a-K₂₇Si₁₇P₅₆ (at.%) / ML-DFT (r2SCAN) (remark: a learned potential made the glass) / dens. 2.71 g/cm³
4H SiC(11-20) on Pbca HfO2(011), fit 2 / ML-r²SCAN+rVV10 (remark: this method failed a lab check) / work of separation W_sep 2.18 J m-2
Ni₃V₂O₈ in R3̄m, Oᵢ / ML-r²SCAN with HSE06 band edges (remark: further charges may be stable) / trap level E_t − E_v (+1/0) 1.22 eV
Li₂S₅ in Fd3̄m / ML-hybrid DFT (HSE06) / estimated E_g 2.16 eV
YN in P6₃mc / ML-DFT (r2SCAN) (remark: without LO-TO splitting) / ω_max(Γ) 480 cm⁻¹
Sr2Li3Zn2In2BiS7 in P1 / ML-DFT (r2SCAN) / clamped-ion permittivity ε_∞ computed with the r2SCAN functional 6.08
a-W₉₅N₅ (at.%, 2.896 g/cm3) / ML-r²SCAN+rVV10 (remark: a learned potential made the glass) / formation energy 0.57 eV per atom
LiCu₅Br₆ in P3m1 / ML-r²SCAN+rVV10 / electron band mass 0.30 m_e